Surrogate-model predictions

| compound | theory | remark | interfacial work of separation [J m-2] |
|---|---|---|---|
| NiAl(110) on top of baddeleyite-type ZrO2(−111) | ML-r2SCAN+rVV10 | this method failed a lab check: a work of adhesion's change between two substrates | 1.01 |
| V3Ge(111) [Pm-3n]/PtSe2(0001) [P-3m1] interface | ML-r2SCAN+rVV10 | - | 2.62 |
| VB2(10-12) [P6/mmm]/MoTe2(0001) [P63/mmc] interface | ML-r2SCAN+rVV10 | this method failed a lab check: work of separation | 1.14 |
| Rh(111) on top of MgB2(10−11) | ML-r2SCAN+rVV10 | this method has passed no lab check, and failed one on pairs that react | 4.2 |
| RuAl(111) [Pm-3m]/YH2(111) [Fm-3m] interface | ML-r2SCAN+rVV10 | - | 3.01 |
| Tc(0001) [P63/mmc]/V3S(101) [I-42m] interface | ML-r2SCAN+rVV10 | - | 4.42 |
| NbIr3(110) [Pm-3m]/CuGaSe2(110) [I-42d] interface | ML-r2SCAN+rVV10 | this method failed a lab check: work of separation | 2.83 |
| C(100) [Fd-3m]/TaRuSb(110) [F-43m] interface | ML-r2SCAN+rVV10 | - | 4.32 |
| SrO(100) [Fm-3m]/AgCu2PS4(010) [Pmn21] interface | ML-r2SCAN+rVV10 | - | 0.43 |
| PaN(100) [Fm-3m]/Ba2ZnN2(110) [I4/mmm] interface | ML-r2SCAN+rVV10 | this method failed a lab check: work of separation | 2.69 |
| NiAl(110) on Mo2N(101) (anti-anatase structure) | ML-r2SCAN+rVV10 | this method has passed no lab check, and failed one on pairs that react | 2.99 |
| GeO2(110) [P42/mnm]/CaSe(100) [Fm-3m] interface | ML-r2SCAN+rVV10 | - | 0.63 |
| TbZn(110) [Pm-3m]/Rh2O3(001) [Pbcn] interface | ML-r2SCAN+rVV10 | this method failed a lab check: work of separation | 4.51 |
| NbIr3(100) [Pm-3m]/NbP(001) [I41md] interface | ML-r2SCAN+rVV10 | - | 5.32 |
| P63/mcm Sc5Si3(0001) on P-3m1 ZrSe2(0001) | ML-r2SCAN+rVV10 | this method failed a lab check: work of separation | 1.8 |
| Co(100) [Fm-3m]/CuS(0001) [P63/mmc] interface | ML-r2SCAN+rVV10 | - | 3.34 |